Surrogate-model predictions

| compound | theory | remark | work of separation [J/m²] |
|---|---|---|---|
| Pm-3m ScAl3(100) on Pnnm RuAs2(101) | ML-predicted r2SCAN+rVV10 | this method failed a lab check: work of separation | 2.64 |
| Pt(001) on BaO-ended BaSnO3(001) (cubic perovskite structure) | ML-predicted r2SCAN+rVV10 | this method failed a lab check: a work of adhesion's change between two substrates | 1.2 |
| Ni(001) on WSi-ended W5Si3(110) (W5Si3 structure) | ML-predicted r2SCAN+rVV10 | this method has passed no lab check, and failed one on pairs that react | 4.97 |
| R32 Ni3S2(10-11) on Fm-3m Pb(100) | ML-predicted r2SCAN+rVV10 | - | 1.05 |
| Cmcm ZrSi(010) on Fm-3m Ca(110) | ML-predicted r2SCAN+rVV10 | - | 1.59 |
| PbFCl-type calcium hydride bromide (001) with a cubic HfPdSn(100) overlayer | ML-predicted r2SCAN+rVV10 | - | 0.44 |
| orthorhombic ditungsten carbide (010) with a CsCl-type PrCd(111) overlayer | ML-predicted r2SCAN+rVV10 | - | 3.57 |
| Ti-terminated Ti2AlN(0001)/titanium(0001) interface | ML-predicted r2SCAN+rVV10 | this method has passed no lab check, and failed one on pairs that react | 4.62 |
| marcasite-type copper diselenide (001) with a fcc platinum(100) overlayer | ML-predicted r2SCAN+rVV10 | - | 2.64 |
| α-Al(100) with a cubic LaRh2(111) overlayer | ML-predicted r2SCAN+rVV10 | - | 2.89 |
| hexagonal tungsten disulfide (0001) with a B2 ErMg(110) overlayer | ML-predicted r2SCAN+rVV10 | this method failed a lab check: work of separation | 1.33 |
| face-centered cubic silver(110) with a hcp osmium(10-11) overlayer | ML-predicted r2SCAN+rVV10 | - | 3.15 |
| cubic Cu3Au(100) with a tetragonal Hf3Te2(001) overlayer | ML-predicted r2SCAN+rVV10 | - | 1.21 |
| Pm-3m ScPt(111) on R-3 La4Ti3O12(0001) | ML-predicted r2SCAN+rVV10 | this method failed a lab check: work of separation | 1.9 |
| perovskite Ti3AlN(110) with a hexagonal Hf5Al3N(10-11) overlayer | ML-predicted r2SCAN+rVV10 | - | 3.86 |
| hafnium oxide (011) [Pbca] with a rhombohedral lithium cobalt oxide (0001) overlayer | ML-predicted r2SCAN+rVV10 | - | 1.85 |
| P213 PdGa(100) on C2/c LiTa3O8(010) | ML-predicted r2SCAN+rVV10 | this method failed a lab check: work of separation | 1.11 |
| Pm-3m LuMg(110) on P42/nmc ZrO2(100) | ML-predicted r2SCAN+rVV10 | this method failed a lab check: work of separation | 2.6 |
| Co(0001) on MgF2(101) (rutile structure) | ML-predicted r2SCAN+rVV10 | this method failed a lab check: a work of adhesion's change between two substrates | 0.56 |
| bcc cesium(100) with a B2 TiTc(100) overlayer | ML-predicted r2SCAN+rVV10 | - | 1.02 |
| dimolybdenum nitride (101)/rhodium(111) interface | ML-predicted r2SCAN+rVV10 | this method has passed no lab check, and failed one on pairs that react | 4.11 |
| C2/m Nb6C5(11-1) on I4/mcm CuAl2(101) | ML-predicted r2SCAN+rVV10 | - | 3.15 |
| rhombohedral zinc hexafluorostannate (01-12) with an orthorhombic barium zinc oxysulfide (011) overlayer | ML-predicted r2SCAN+rVV10 | - | 0.47 |
| rhombohedral KSmS2(10-11) with a fcc copper(111) overlayer | ML-predicted r2SCAN+rVV10 | this method failed a lab check: work of separation | 0.76 |